Estimates for ideal, clean interfaces

Pm-3m FeNi$_{3}$ (100) grown on P4/nmm AgLaOS (001)
functional: ML-predicted r²SCAN+rVV10
remark: this method failed a lab check: work of separation
work of separation: 2.21 J m⁻²

I41/amd WB(112) on Cmcm BaPd(010)
functional: ML-predicted r²SCAN+rVV10
work of separation: 1.81 J m⁻²

Fm-3m GdSb (100) grown on Fd-3m LiGa (110)
functional: ML-predicted r²SCAN+rVV10
work of separation: 1.27 J m⁻²

ZrN (110) (rock salt structure)–Ca (001) interface
functional: ML-predicted r²SCAN+rVV10
remark: this method has passed no lab check, and failed one on pairs that react
work of separation: 2.36 J m⁻²

P6$_{3}$/mmc Tm (10-11) grown on Fm-3m CaO (100)
functional: ML-predicted r²SCAN+rVV10
remark: this method failed a lab check: work of separation
work of separation: 1.2 J m⁻²

Al(111) on C-ended Ti3AlC(111) (antiperovskite structure)
functional: ML-predicted r²SCAN+rVV10
remark: this method has passed no lab check, and failed one on pairs that react
work of separation: 3.11 J m⁻²

P6$_{3}$/mmc Nb$_{2}$AlC (0001) grown on Pm-3m BaMoO$_{3}$ (110)
functional: ML-predicted r²SCAN+rVV10
work of separation: 2.77 J m⁻²

Fm-3m Na$_{2}$S (111) grown on F-43m ZnSe (110)
functional: ML-predicted r²SCAN+rVV10
work of separation: 0.3 J m⁻²

Pm-3m ScAl$_{3}$ (100) grown on Pm-3m Ni$_{3}$Si (111)
functional: ML-predicted r²SCAN+rVV10
work of separation: 3.73 J m⁻²

P6/mmm YCu5(0001) on I4/mmm Ca2ZnN2(001)
functional: ML-predicted r²SCAN+rVV10
remark: this method failed a lab check: work of separation
work of separation: 1.33 J m⁻²

Pnma Ni$_{2}$Si (001) grown on P4$_{1}$2$_{1}$2 SiO$_{2}$ (001)
functional: ML-predicted r²SCAN+rVV10
remark: this method failed a lab check: work of separation
work of separation: 1.96 J m⁻²

F-43m AlAs (100) grown on I-4 ZnAl$_{2}$Se$_{4}$ (100)
functional: ML-predicted r²SCAN+rVV10
work of separation: 1.16 J m⁻²

P4/mmm NbRu (101) grown on P4/mmm FeNi (001)
functional: ML-predicted r²SCAN+rVV10
work of separation: 5 J m⁻²

P6$_{3}$/mmc Ru (10-11) grown on I4/mmm TiAl$_{3}$ (001)
functional: ML-predicted r²SCAN+rVV10
work of separation: 5.13 J m⁻²

Pm-3m ScPt$_{3}$ (111) grown on Pbcn MgNb$_{2}$O$_{6}$ (010)
functional: ML-predicted r²SCAN+rVV10
remark: this method failed a lab check: work of separation
work of separation: 1.68 J m⁻²

Pm-3m NbIr3(110) on P6/mmm AlB2(0001)
functional: ML-predicted r²SCAN+rVV10
work of separation: 5.69 J m⁻²

I4/m Nb5Te4(100) on P-6m2 TaN(10-11)
functional: ML-predicted r²SCAN+rVV10
work of separation: 1.81 J m⁻²

I4/mmm Gd$_{2}$BiO$_{2}$ (001) grown on Im-3m Ta (111)
functional: ML-predicted r²SCAN+rVV10
work of separation: 3.14 J m⁻²

Fm-3m LaH$_{2}$ (111) grown on P-62m CaAgP (0001)
functional: ML-predicted r²SCAN+rVV10
remark: this method failed a lab check: work of separation
work of separation: 0.76 J m⁻²

Pnma PtSi (100) grown on Cmce CoGe$_{2}$ (110)
functional: ML-predicted r²SCAN+rVV10
work of separation: 3.28 J m⁻²

Pm-3m Ti$_{3}$AlN (110) grown on Pnnm InS (100)
functional: ML-predicted r²SCAN+rVV10
remark: this method failed a lab check: work of separation
work of separation: 3.08 J m⁻²

TiSi$_{2}$ (111) (C54 structure)–Ni (001) interface
functional: ML-predicted r²SCAN+rVV10
remark: this method has passed no lab check, and failed one on pairs that react
work of separation: 4.73 J m⁻²

Cmcm YGe (010) grown on Fm-3m Pt (111)
functional: ML-predicted r²SCAN+rVV10
work of separation: 3.79 J m⁻²

Cmcm CrB(111) on Pm-3m LaSn3(111)
functional: ML-predicted r²SCAN+rVV10
work of separation: 2.24 J m⁻²

Pm-3m ZrRh3(100) on I-4 Ti3Ge(110)
functional: ML-predicted r²SCAN+rVV10
work of separation: 4.72 J m⁻²

Pm-3m ThRh$_{3}$ (100) grown on P-3m1 PtTe$_{2}$ (0001)
functional: ML-predicted r²SCAN+rVV10
work of separation: 2.5 J m⁻²

Im-3m Ta (110) grown on Fm-3m Na$_{2}$S (110)
functional: ML-predicted r²SCAN+rVV10
remark: this method failed a lab check: work of separation
work of separation: 1.28 J m⁻²

P6$_{3}$/mmc NiSb (10-11) grown on Pm-3m LuMg (110)
functional: ML-predicted r²SCAN+rVV10
work of separation: 3.03 J m⁻²

Pm-3m ThRh3(100) on I4/mcm W2B(211)
functional: ML-predicted r²SCAN+rVV10
work of separation: 5.37 J m⁻²

Cmcm HfSi$_{2}$ (010) grown on Fm-3m ScS (100)
functional: ML-predicted r²SCAN+rVV10
work of separation: 2.93 J m⁻²

Pm-3m TmAu (100) grown on Pm-3m RbGeI$_{3}$ (100)
functional: ML-predicted r²SCAN+rVV10
remark: this method failed a lab check: work of separation
work of separation: 1.76 J m⁻²

Fd-3m LiGa(111) on P63/mmc WSe2(0001)
functional: ML-predicted r²SCAN+rVV10
remark: this method failed a lab check: work of separation
work of separation: 0.46 J m⁻²